Q: What does ML-r2SCAN with HSE06 band edges give for a Ba monovacancy in Ba3BSb3 [#123] (remark: further charges may be stable)?
A: The charge-state transition level (0/-) referenced to the VBM is 0.03 eV.

Task: estimate the ML-r2SCAN with HSE06 band edges result for substitutional N on the Te site in RuGeTe [#14] (remark: further charges may be stable).
Answer: charge-state transition level (0/-) referenced to the VBM 0.44 eV

Q: What does ML-HSE06 give for substitutional Li on the Ca site in CaLuF5 [#15] (remark: further charges may be stable)?
A: The charge-state transition level (0/-) referenced to the VBM is 1.23 eV.

Task: estimate the ML-HSE06 result for substitutional Ho on the Li site in LiVO3·H2O [#11] (remark: further charges may be stable; 4f levels left out).
Answer: charge-state transition level (0/-) referenced to the VBM 4.12 eV

Task: estimate the ML-r2SCAN with HSE06 band edges result for substitutional Li on the Ca site in CaZrO3 [#62] (remark: further charges may be stable).
Answer: charge-state transition level (0/-) referenced to the VBM 0.98 eV

Task: estimate the ML-r2SCAN with HSE06 band edges result for an O monovacancy in LaOF [#166] (remark: further charges may be stable).
Answer: charge-state transition level (0/-) referenced to the VBM 5.24 eV

Task: estimate the ML-r2SCAN with HSE06 band edges result for substitutional Li on the Be site in Be2TeSe [#122] (remark: further charges may be stable).
Answer: charge-state transition level (0/-) referenced to the VBM 0.44 eV

Task: estimate the ML-r2SCAN with HSE06 band edges result for an O monovacancy in SiO2 [#122] (remark: further charges may be stable).
Answer: charge-state transition level (0/-) referenced to the VBM 7.30 eV

Task: estimate the ML-HSE06 result for N on S's site in AgInS2 [I-42d] (remark: further charges may be stable).
Answer: charge-state transition level (0/-) referenced to the VBM 0.62 eV

Q: What does ML-HSE06 give for substitutional Al on the Ge site in SrGeTeO6 [#149] (remark: further charges may be stable)?
A: The charge-state transition level (0/-) referenced to the VBM is 1.20 eV.

Task: estimate the ML-r2SCAN with HSE06 band edges result for an O monovacancy in PaOBr3 [#12] (remark: further charges may be stable).
Answer: charge-state transition level (0/-) referenced to the VBM 2.75 eV

Task: estimate the ML-r2SCAN with HSE06 band edges result for Zn on the O site in Zn3Au2O6 [#66] (remark: further charges may be stable).
Answer: charge-state transition level (0/-) referenced to the VBM 2.05 eV